Estimates for ideal, clean interfaces

At the estimated r2SCAN+rVV10 level, a cubic ZrRu(110)/rhombohedral Sb2Te2Se(0001) stack (remark: this method failed a lab check: work of separation) shows a work of separation of 1.79 J/m². At the estimated r2SCAN+rVV10 level, an orthorhombic NiSi(001)/cubic LaZn(100) stack shows a work of separation of 2.97 J/m². At the estimated r2SCAN+rVV10 level, a cubic NdS(100)/rhombohedral Ni3S2(10-11) stack shows a work of separation of 1.91 J/m². At the estimated r2SCAN+rVV10 level, P4/nmm ZrSiS(001) on Fm-3m Ni(100) shows a work of separation of 2.6 J/m².